Cu2FeRh3O7 (space group P6_3/mmc) was studied in ML-r2SCAN+U, where its Debye temperature equals 419 K. Within ML-r²SCAN, CaNi3ZnGe (space group P-1) is found to have a Debye temperature of 375 K. Sr4CoSbO8 (space group Cmmm) was studied in ML-r2SCAN+U, where its Debye temperature equals 468 K. Within ML-r²SCAN, Mg3Ag2Rh (space group P4/mmm) is found to have a Debye temperature of 321 K. Gd3In5S12 (space group P2_1/m) was studied in ML-r²SCAN, where its Debye temperature equals 274 K. Au2SiPd (space group Cm) was studied in ML-r2SCAN+rVV10, where its Debye temperature equals 192 K. RhIn3Ga4 (space group P2/m) was studied in ML-r²SCAN, where its Debye temperature equals 204 K. BaFeGeF (space group P4/nmm) was studied in ML-r²SCAN, where its Debye temperature equals 279 K. Within ML-r²SCAN, Ca2Zn5Ag2Sb5 (space group P63/mmc) is found to have a Debye temperature of 216 K. TaWSe3S (space group P-6m2) was studied in ML-r2SCAN+rVV10, where its Debye temperature equals 239 K. Within ML-r²SCAN, Ca2GaRu8Pt (space group R-3) is found to have a Debye temperature of 298 K. NdTm3Be3Se9 (space group Cc) was studied in ML-r²SCAN, where its Debye temperature equals 263 K. Within ML-r²SCAN, Zr3In4Ge2N3 (space group Ama2) is found to have a Debye temperature of 319 K. Within ML-r²SCAN, Ta4MoSc5 (space group P4/mmm) is found to have a Debye temperature of 279 K. Within ML-r²SCAN, WTi5C6 (space group C2/m) is found to have a Debye temperature of 858 K. Within ML-r²SCAN, Sc4Mn3Cu (space group P1) is found to have a Debye temperature of 352 K. SiSe (space group C2) was studied in ML-r2SCAN+rVV10, where its Debye temperature equals 222 K. Ca13Sc28Ga21Ni14Hg2 (space group P-42m) was studied in ML-r²SCAN, where its Debye temperature equals 342 K. Within ML-r²SCAN, Sc3NbNi8 (space group P1) is found to have a Debye temperature of 436 K. Cs2Zn2TeO5 (space group P4_2/mnm) was studied in ML-r²SCAN, where its Debye temperature equals 259 K. Sr2In2O5 (space group Pnma) was studied in ML-r²SCAN, where its Debye temperature equals 372 K. Cu3Zn2Si (space group P6_3/mmc) was studied in ML-r²SCAN, where its Debye temperature equals 410 K. Na3SbS3 (space group P213) was studied in ML-r2SCAN+rVV10, where its Debye temperature equals 252 K. Zr2Cr2Ga3PdRh8 (space group I4mm) was studied in ML-r²SCAN, where its Debye temperature equals 394 K.